All values below are estimates from a machine-learned model of what the named method would give, not calculations or measurements. Some random noise has been added.

The overall binding energy that estimated HSE06 assigns to a single N3PV defect in germanium (remark: all defects neutral) is 6.62 eV.
At the estimated r2SCAN level, the interfacial segregation energy (energy at the preferred interface site, taking the semiconductor interior as zero) for the Te-on-Ge substitution at the junction of MgGa2 (relaxed from COD 1523559) and Ge(001) (remark: an idealized interface) is about -1.7 eV.
Within estimated r2SCAN, the separation energy per unit area (after relaxation, impurity kept on the side that minimizes the energy) for an interface holding C at a coverage of 0.13 ML between Pt(111) and ZrO2(001) (baddeleyite structure) (remark: not checked against measurements) comes to about 0.6 J/m².
For reference, the estimated HSE06 attachment energy (one extra neutral interstitial joining a neutral cluster, positive if bound) for an extra Au atom between lattice sites trapped by a vacancy with two Mg on neighbouring lattice sites in germanium is 3.2 eV.
Turning to Nb(110)/Ta2C(01-11) (anti-CdI2 structure) with 8.0 Cl atoms per square nanometre between film and substrate (remark: this method has passed no lab check, and failed one on pairs that react), the estimated r2SCAN+rVV10 relaxed separation work amounts to 0.6 J/m2.
Estimated HSE06 puts the interstitial binding energy (relative to the existing neutral cluster and a distant neutral interstitial, positive if bound) for a single Ru interstitial trapped by a vacancy with three In on neighbouring lattice sites in Si (Fd-3m) at 1.78 eV.
The estimated r2SCAN dopant segregation energy (best interface site relative to the semiconductor interior, negative if the interface is preferred) for a single Cl interstitial at the junction of V and Si(110) (remark: an idealized interface) is about -3.6 eV.
Modelling one Sc atom in an interstitial position and Br on the F sublattice on neighbouring sites in fluorite CaF2 with estimated HSE06, one finds that the neutral-pair binding energy is -0.1 eV.
Estimated HSE06 | a vacancy left by a missing Ti atom immediately neighbouring the P_Sr substitutional defect in SrTiO3 | defect-pair binding energy (all species neutral, positive for attraction) | 6.90 eV
Here the pair binding energy (neutral charge states, negative if unbound) for a defect pair in Cu2O with one Co atom in place of a host Cu atom next to H on the O sublattice is given by estimated HSE06 as 1.3 eV.
Here the interface segregation energy for the GdSi2 (ThSi2 type)/Ge(001) interface with H at an interstitial site (remark: an idealized interface) is given by estimated r2SCAN as about -1.5 eV.
The estimated r2SCAN+rVV10 result for the work of adhesion (energy per area to part the interface into relaxed surfaces, leaving the impurity where the energy is lower) of the In(101)/YF3(010) (β-YF3 structure) stack with Zr at a dose of 1.2e15 cm^-2 between the layers (remark: this method failed a lab check: a work of adhesion's change between two substrates) is about 0.7 J/m².
What does estimated r2SCAN give for the interfacial dopant segregation energy of La on Si(110) with the Ge-on-Si substitution at the interface (remark: an idealized interface)? 0.1 eV.
